Estimated by a model fitted to DFT

{"compound": "baddeleyite-type HfO₂", "system": "N at the O position paired with an interstitial Co atom", "method": "ML-estimated HSE06", "association energy (Fermi level in the middle of the gap, energy released on pairing) [eV]": 0.94}
{"compound": "3C-SiC", "space_group": "F4̄3m", "system": "C on the Si site paired with Sn at the Si position", "method": "ML-estimated HSE06", "association energy (neutral pair from neutral constituents, energy released on pairing) [eV]": 0.16}
{"compound": "diamond cubic Si", "space_group": "Fd-3m", "system": "interstitial F next to interstitial Mn", "method": "surrogate HSE06", "association energy (neutral pair from neutral constituents, energy released on pairing) [eV]": 1.8}